Estimated by a model fitted to DFT

ThGe (100) deposited on TiGa3 (101) / ML-predicted r²SCAN+rVV10 / work of separation: 2 J m-2
Pt2Si (101) deposited on GaGeTe (0001) / ML-predicted r²SCAN+rVV10 (remark: this method failed a lab check: work of separation) / work of separation: 1.1 J m-2
R-3 BaSnF6(11-20) on Fm-3m Mg2Sn(111) / ML-predicted r²SCAN+rVV10 / work of separation: 0.7 J m-2
InAs (110) deposited on PtS (100) / ML-predicted r²SCAN+rVV10 / work of separation: 1.23 J m-2
CuAu (101) deposited on Ca2AsI (10-14) / ML-predicted r²SCAN+rVV10 (remark: this method failed a lab check: work of separation) / work of separation: 1.21 J m-2
Fm-3m TiC(100) on P-6m2 MoP(10-11) / ML-predicted r²SCAN+rVV10 / work of separation: 3.08 J m-2
HfS2 (0001) deposited on Cs2GeF6 (110) / ML-predicted r²SCAN+rVV10 / work of separation: 0.19 J m-2
Mo2N (001) deposited on LaMg3 (110) / ML-predicted r²SCAN+rVV10 / work of separation: 2.58 J m-2
I222 Ag2BaSnS4(001) on P-3m1 SrZn2P2(0001) / ML-predicted r²SCAN+rVV10 / work of separation: 0.56 J m-2
Ir (111) deposited on rhombohedral LaAlO3 (0001) / ML-predicted r²SCAN+rVV10 (remark: this method failed a lab check: work of separation) / work of separation: 1.14 J m-2
Ti (10-10) deposited on KPrS2 (10-14) / ML-predicted r²SCAN+rVV10 (remark: this method failed a lab check: work of separation) / work of separation: 1.54 J m-2
Cu (111) deposited on Pd3B (001) / ML-predicted r²SCAN+rVV10 / work of separation: 3.23 J m-2